Note: every value here is a machine-learned estimate of the named method's result; none was calculated or measured. Some random noise has been added.

Modelling the W_i defect at the buried interface of PtGe2-covered Si(110) (remark: an idealized interface) with ML-estimated r²SCAN, one finds that the segregation energy (final minus initial energy as the dopant leaves the semiconductor interior for the best interface site) is about -2.53 eV.
With the ML-estimated HSE06 functional, the binding energy Eb for neutral defects (positive means attraction) for a vacancy of Al next to Br on As's site in B3 AlAs works out to 3.6 eV.
Using ML-estimated HSE06, we find that the pairing energy for neutral pair from neutral constituents (> 0 is attractive) for scandium in an interstitial position neighboring a substitutional gold impurity at the zinc site (Sc_{i}–Au_{Zn}) in wurtzite zinc oxide is 4.0 eV.
For a system consisting of an interstitial nitrogen atom paired with an oxygen self-interstitial in tetragonal ZrSiO₄ (I4₁/amd), the ML-estimated HSE06 binding energy of the complex (isolated defects minus complex) for neutral pair from neutral constituents is 2.2 eV.
Estimated complex binding energy (sum of the two neutral formation energies minus that of the neutral pair) for the 1NN complex of chlorine substituting for Se with the aluminum adatom in MoSe2 monolayer (ML-estimated HSE06): 1.0 eV.
At the ML-estimated HSE06 level, the pairing energy (neutral defects, positive if bound) for the Sr–S complex (Sr_Ga–S_As) in CuAu-I ordered In0.5Ga0.5As (P-4m2, No. 115, ordered alloy structure) is 1.91 eV.
The interface segregation energy (referenced to the dopant inside the semiconductor, negative if the best interface site attracts it) for magnesium on a host lattice site at the interface that Ge(111) forms with Zr2Si (remark: an idealized interface), according to ML-estimated r²SCAN, is -1.96 eV.
The work of separation for the interface between Ni(111) and N-terminated TaN(11-21) (ε-TaN structure) containing 8.6 atoms of carbon per square nanometre (remark: not checked against measurements), according to ML-estimated r²SCAN, is 2.63 J m⁻².
Method: ML-estimated HSE06; property: binding energy for neutral defects (positive if bound); structure: the (Br_{C}–Ag_{i}) defect complex in diamond (carbon); value: about 2.1 eV.
Within ML-estimated HSE06, the total vacancy-dopant binding energy for a vacancy with one Mg and two Sn on neighbouring lattice sites in germanium (remark: all defects neutral) comes to 2.7 eV.
For the TiAl(101)/PtCoO2(01-12) (delafossite type) interface after the addition of 11.6 hydrogen atoms per square nanometre (remark: this method has passed no lab check, and failed one on pairs that react), the relaxed work of adhesion at the ML-estimated r2SCAN+rVV10 level of theory is 2.02 J m⁻².
